Crystal & Method & Remark & Electron Schottky barrier [eV] \\
\hline
tetragonal CuGaS$_{2}$ (110) covered by cubic YSb (100) & ML-r2SCAN+rVV10 with HSE06 band edges & this method failed a lab check & 1.03 \\
Fm-3m Pd(100) on P-4m2 Si3Ge(112) [diamond structure (110)] & ML-r2SCAN+rVV10 with HSE06 band edges & this method failed a lab check & 0.53 \\
rhombohedral CuGaO$_{2}$ (01-12) covered by hexagonal C (0001) & ML-r2SCAN+rVV10 with HSE06 band edges & this method failed a lab check & 1.09 \\
monoclinic ZrSe$_{3}$ (001) covered by orthorhombic AuSn$_{4}$ (001) & ML-r2SCAN+rVV10 with HSE06 band edges & this method failed a lab check & 0.27 \\
Pm-3m Ni3Si(100) on Fm-3m Mg2Si(111) & ML-r2SCAN+rVV10 with HSE06 band edges & this method failed a lab check & -0.03 \\
P-3m1 PdTe2(0001) on C2/m CuNbO3(021) & ML-r2SCAN+rVV10 with HSE06 band edges & this method failed a lab check & 0.67 \\
hexagonal AlN (10-10) covered by rhombohedral Ni$_{3}$Se$_{2}$ (10-11) & ML-r2SCAN+rVV10 with HSE06 band edges & this method failed a lab check & 3.14 \\
orthorhombic BaCO$_{3}$ (100) covered by δ-NbN (100) & ML-r2SCAN+rVV10 with HSE06 band edges & this method failed a lab check & 1.64 \\
Fm-3m Pt(110) on Pnma YScO3(001) & ML-r2SCAN+rVV10 with HSE06 band edges & this method failed a lab check & 4.13 \\
cubic CuI (110) covered by fluorite-type NiSi$_{2}$ (110) & ML-r2SCAN+rVV10 with HSE06 band edges & this method failed a lab check & 1.71 \\
cubic CaS (100) covered by tetragonal CoPt (101) & ML-r2SCAN+rVV10 with HSE06 band edges & this method failed a lab check & 1.08 \\
I4/mmm TiAl3(001) on P42/mnm MnO2(100) & ML-r2SCAN+rVV10 with HSE06 band edges & this method failed a lab check & 0.13 \\
orthorhombic GeAsSe (001) covered by rhombohedral Y$_{2}$C (0001) & ML-r2SCAN+rVV10 with HSE06 band edges & this method failed a lab check & 1.20 \\
orthorhombic SiS$_{2}$ (110) covered by tetragonal Ba$_{2}$Nb$_{5}$O$_{9}$ (001) & ML-r2SCAN+rVV10 with HSE06 band edges & this method failed a lab check & 0.24 \\
β-TeO$_{3}$ (0001) covered by trigonal ZrTe$_{2}$ (0001) & ML-r2SCAN+rVV10 with HSE06 band edges & this method failed a lab check & -0.16 \\
P4/mmm MnIr(101) on P3121 GeO2(10-11) & ML-r2SCAN+rVV10 with HSE06 band edges & this method failed a lab check & 1.23 \\
orthorhombic RbO (011) covered by hexagonal Hf$_{3}$Al$_{3}$C$_{5}$ (0001) & ML-r2SCAN+rVV10 with HSE06 band edges & this method failed a lab check & 2.38 \\
tetragonal Ba$_{4}$As$_{2}$O (001) covered by cubic YB$_{6}$ (111) & ML-r2SCAN+rVV10 with HSE06 band edges & this method failed a lab check & 0.26 \\
P4/mbm Hf3Ge2(100) on I-4 ZnAl2Se4(100) & ML-r2SCAN+rVV10 with HSE06 band edges & this method failed a lab check & 1.32 \\
cubic Mg$_{3}$NF$_{3}$ (100) covered by monoclinic TaSb$_{2}$ (20-1) & ML-r2SCAN+rVV10 with HSE06 band edges & this method failed a lab check & 3.19 \\
hexagonal BaAgSb (10-10) covered by tetragonal TaMoN (001) & ML-r2SCAN+rVV10 with HSE06 band edges & this method failed a lab check & 0.27 \\
chalcopyrite-type CuPN$_{2}$ (110) covered by hexagonal Ru (0001) & ML-r2SCAN+rVV10 with HSE06 band edges & this method failed a lab check & 1.97 \\
R-3 Mo3Te4(10-11) on F-43m CdTe(110) & ML-r2SCAN+rVV10 with HSE06 band edges & this method failed a lab check & 0.65 \\
orthorhombic BaSiN$_{2}$ (010) covered by tetragonal Hf$_{3}$Ge$_{2}$ (110) & ML-r2SCAN+rVV10 with HSE06 band edges & this method failed a lab check & 2.40 \\
pyrochlore La$_{2}$Zr$_{2}$O$_{7}$ (110) covered by cubic RuAl (110) & ML-r2SCAN+rVV10 with HSE06 band edges & this method failed a lab check & 2.20 \\
cubic RuSi (110) covered by cubic AuZn (100) & ML-r2SCAN+rVV10 with HSE06 band edges & this method failed a lab check & 0.45 \\
α-ThSiO$_{4}$ (110) covered by tetragonal TaO$_{2}$ (100) & ML-r2SCAN+rVV10 with HSE06 band edges & this method failed a lab check & 1.97 \\
cubic GaSb (100) covered by cubic CoSi$_{2}$ (111) & ML-r2SCAN+rVV10 with HSE06 band edges & this method failed a lab check & 0.58 \\
cubic Ca$_{3}$BiN (100) covered by cubic ZrIr$_{3}$ (100) & ML-r2SCAN+rVV10 with HSE06 band edges & this method failed a lab check & 0.89 \\
tetragonal ZrO$_{2}$ (001) covered by monoclinic Sr$_{2}$Ru$_{3}$O$_{10}$ (10-1), lattice match 2 & ML-r2SCAN+rVV10 with HSE06 band edges & this method failed a lab check & 3.17 \\
Fd-3m LaMg2(110) on F-43m GaSb(100), fit 2 & ML-r2SCAN+rVV10 with HSE06 band edges & this method failed a lab check & 0.40 \\
Fm-3m Ag(110) on Fm-3m BaO(100) & ML-r2SCAN+rVV10 with HSE06 band edges & this method failed a lab check & 1.15 \\